Estimated by a model fitted to DFT

compound; space group; case; theory; remark; result
HfO2; Pca21; B on Hf's site next to Ti on Hf's site; ML-HSE06; -; E_bind (isolated defects minus complex) for B_Hf²⁺ + Ti_Hf⁺ -> (B_Hf-Ti_Hf)³⁺ 0.41 eV
monoclinic zirconia; P2₁/c, No. 14; Zr vacancy adjacent to an interstitial vanadium atom; ML-predicted HSE06; -; E_bind (isolated defects minus complex) for Fermi level at the conduction band minimum 1.19 eV
wurtzite ZnO; P63mc; P on Zn's site next to Si on Zn's site; estimated HSE06; -; E_bind (isolated defects minus complex) for neutral defects -0.79 eV
β-gallium oxide; C2/m, No. 12; Ga-site Ca adjacent to an interstitial N atom; ML-predicted HSE06; shallow levels aren't counted; (+/0) donor level above the valence band 1.78 eV
rutile GeO2; P42/mnm; Br on O's site next to Si on O's site; ML-estimated HSE06; -; E_bind (isolated defects minus complex) for Br_O⁺ + Si_O⁴⁺ -> (Br_O-Si_O)⁵⁺ -0.65 eV
4H-silicon carbide; P6₃mc, No. 186; Si-site N adjacent to an interstitial Li atom; surrogate HSE06; -; E_bind (isolated defects minus complex) for neutral defects 2.63 eV
gallium nitride; -; Ga-site B adjacent to an interstitial Ni atom; ML-HSE06; -; E_bind (isolated defects minus complex) for neutral defects 0.75 eV
calcium fluoride; Fm-3m, No. 225; I hopping between interstitial positions, fluorite-type, 3+ charge state; estimated r2SCAN; -; migration barrier 2.01 eV
indium phosphide; -; S hopping between interstitial positions, 1+ charge state; estimated HSE06; -; migration barrier 1.16 eV
wurtzite AlN; P63mc; Mg on Al's site next to Mn on Al's site; ML-HSE06; -; E_bind (isolated defects minus complex) for Fermi level at the conduction band minimum -0.56 eV
carbon; Fd-3m, No. 227; Ni hopping between interstitial positions, diamond-cubic, 1+ charge state; surrogate r2SCAN; -; migration barrier 0.43 eV
α-quartz silica; -; Si-site B adjacent to Si-site Be; estimated HSE06; shallow levels aren't counted; (+/0) donor level above the valence band 0.19 eV
boron arsenide; F-43m, No. 216; I hopping between interstitial positions, zinc-blende, 1+ charge state; estimated r2SCAN; -; migration barrier 1.9 eV
corundum (alumina); -; Al-site Li adjacent to a native O interstitial; ML-HSE06; -; E_bind (isolated defects minus complex) for neutral defects 2.15 eV
germanium; -; substitutional Be atom adjacent to a substitutional Pd atom; ML-estimated HSE06; -; E_bind (isolated defects minus complex) for neutral defects 0.89 eV
2H-MoS2; P63/mmc; Ag on Mo's site next to interstitial Co; ML-HSE06; -; E_bind (isolated defects minus complex) for Ag_Mo²⁻ + Coᵢ⁺ -> (Ag_Mo-Coᵢ)⁻ 1.22 eV